Machine-learning estimates, not calculations

With ML-predicted r²SCAN+rVV10, we obtain for Zr2Si (101)/Ar (111) (remark: this method failed a lab check: work of separation) a W_sep of 0.18 J m⁻².

Calculations on WB2 (10-12)/Nb2C (201) with ML-predicted r²SCAN+rVV10 yield a W_sep of 5.28 J m⁻².

With ML-predicted r²SCAN+rVV10, we obtain for TiRe (100)/AlB2 (10-12) a W_sep of 6.26 J m⁻².

With ML-predicted r²SCAN+rVV10, we obtain for FePt (001)/PdCu3 (111) a W_sep of 3.57 J m⁻².

With ML-predicted r²SCAN+rVV10, we obtain for Pm (0001)/hexagonal ZnS (10-10) (remark: this method failed a lab check: work of separation) a W_sep of 2.05 J m⁻².

With ML-predicted r²SCAN+rVV10, we obtain for NiSb (10-11)/Li2PdO2 (011) (remark: this method failed a lab check: work of separation) a W_sep of 1.03 J m⁻².

Calculations on Pnma NaMgF3(001) on Fd-3m La2Hf2O7(110) with ML-predicted r²SCAN+rVV10 yield a W_sep of 0.83 J m⁻².

With ML-predicted r²SCAN+rVV10, we obtain for NiF2 (100)/Ta2O5 (110) a W_sep of 0.96 J m⁻².